Surrogate-model predictions

corundum (aluminium oxide), zirconium-on-aluminum substitution neighboring a phosphorus-on-aluminum substitution (ZrAl–PAl) by ML-estimated HSE -> E_bind (P_Al^{+2} + Zr_Al^{+1} → (P_Al-Zr_Al)^{+3}, > 0 is attractive) -0.55 eV
sphalerite (zinc(II) sulfide), vanadium interstitial neighboring a phosphorus-on-zinc substitution by surrogate HSE (remark: shallow levels aren't counted) -> (+1/0) defect level above the top of the valence band 1.84 eV
monoclinic hafnium dioxide, copper interstitial neighboring a carbon-on-hafnium substitution (Cu_i–C_Hf) by ML-HSE -> E_bind (C_Hf^{+1} + Cu_i^{+2} → (C_Hf-Cu_i)^{+3}, > 0 is attractive) 1.49 eV
diamond cubic Si (Fd-3m), Cu on Si's site next to interstitial vanadium (V, which isn't a vacancy) by ML-predicted HSE (remark: shallow levels aren't counted) -> (+2/+1) defect level above the top of the valence band 0.02 eV